## ZnBe4PoTe4 (No. 160), H_i
an ML model of the study of a defect (r2SCAN+rVV10, against HSE06's band edges) results
remark: further charges may be stable
defect formation energy for a midgap Fermi level, minimized over the allowed atomic chemical potentials: 1.27 eV

## discandium trisulfide (No. 70), Mg_Sc, in the growth that favours it most
ML-r2SCAN with HSE06 band edges results
remark: further charges may be stable
formation energy for EF in the middle of the band gap: 0.49 eV

## t-hafnium(IV) oxide, Sc_Hf, in the growth that favours it most
ML-r2SCAN with HSE06 band edges results
remark: further charges may be stable
formation energy for EF in the middle of the band gap: -0.37 eV

## CaAl4Se7 (Pmn21), Sn on Se's site, in the growth that favours it most
ML-r2SCAN with HSE06 band edges results
remark: further charges may be stable
formation energy for EF in the middle of the band gap: 2.00 eV

## Ca4SiN4 (No. 14), Cr_Ca, in the growth that favours it most
ML-r2SCAN with HSE06 band edges results
remark: further charges may be stable
formation energy for EF in the middle of the band gap: 1.60 eV

## KCuUS3 (No. 63), S_i, in the growth that favours it most
ML-r2SCAN+rVV10 with HSE06 band edges results
remark: further charges may be stable
formation energy for EF in the middle of the band gap: 1.41 eV

## YGa3N4 (No. 156), Ga_N, in the growth that favours it most
ML-r2SCAN with HSE06 band edges results
remark: further charges may be stable
formation energy for EF in the middle of the band gap: 2.69 eV

## LaInGeS4 (No. 4), N_S, in the growth that favours it most
ML-r2SCAN+rVV10 with HSE06 band edges results
remark: further charges may be stable
formation energy for EF in the middle of the band gap: 1.74 eV

## CaSc2S4 (Pnma), Ag on Sc's site, in the growth that favours it most
ML-r2SCAN with HSE06 band edges results
remark: further charges may be stable
formation energy for EF in the middle of the band gap: 0.95 eV

## SrBi2O4 (C2/m), Sn on Bi's site
an ML model of the study of a defect (r2SCAN+rVV10, against HSE06's band edges) results
remark: further charges may be stable
defect formation energy for a midgap Fermi level, minimized over the allowed atomic chemical potentials: 1.47 eV

## Ga₄HgP₄Se (R3m, #160), Tm-for-Ga substitution, under the most favorable growth conditions for the defect
ML-r2SCAN with HSE06 band edges results
remark: further charges may be stable
formation energy for EF in the middle of the band gap: 1.95 eV

## strontium yttrate (No. 63), O_i, in the growth that favours it most
ML-r2SCAN with HSE06 band edges results
remark: further charges may be stable
formation energy for EF in the middle of the band gap: 1.93 eV